Machine-learning estimates, not calculations

Crystal & Method & Remark & Work of separation W$_{sep}$ [J m⁻²] \\
\hline
orthorhombic PtSi(101) on an orthorhombic TiGe$_{2}$(111) substrate & surrogate r2SCAN+rVV10 & - & 2.1 \\
cubic LaSe(100) on a cubic RuSi(100) substrate & surrogate r2SCAN+rVV10 & this method failed a lab check: work of separation & 2.2 \\
cubic BaMoO$_{3}$(111) on a MAX-phase V$_{2}$GaC(0001) substrate & surrogate r2SCAN+rVV10 & - & 2.8 \\
cubic YMg(100) on a hexagonal Be(0001) substrate & surrogate r2SCAN+rVV10 & - & 2.7 \\
cubic CoSi$_{2}$(110) on a monoclinic Pd$_{7}$Se$_{2}$(10$\bar{1}$) substrate & surrogate r2SCAN+rVV10 & - & 3.2 \\
tetragonal TiGa$_{3}$(101) on an orthorhombic K$_{2}$Se$_{3}$(110) substrate & surrogate r2SCAN+rVV10 & this method failed a lab check: work of separation & 1.3 \\
orthorhombic Sr$_{2}$Sn(100) on a vacancy-ordered double perovskite Cs$_{2}$ZrCl$_{6}$(100) substrate & surrogate r2SCAN+rVV10 & - & 0.3 \\
P63/mcm Sc5Ge3(0001) on Fm-3m Pt(110) & surrogate r2SCAN+rVV10 & - & 5.7 \\
Fm-3m SrO(100) on I4mm Pb2ZrTiO6(110) [perovskite (100)] & surrogate r2SCAN+rVV10 & - & 1.1 \\
fcc Cu(110) on an orthorhombic Y$_{3}$TaO$_{7}$(010) substrate & surrogate r2SCAN+rVV10 & this method failed a lab check: work of separation & 1.1 \\
Cu(111) on scheelite-type SrMoO$_{4}$(112) & surrogate r2SCAN+rVV10 & this method failed a lab check: a work of adhesion's change between two substrates & 0.7 \\
Pm-3m NbO(100) on P63/mcm Zr5Ge3(10-10) & surrogate r2SCAN+rVV10 & - & 3.4 \\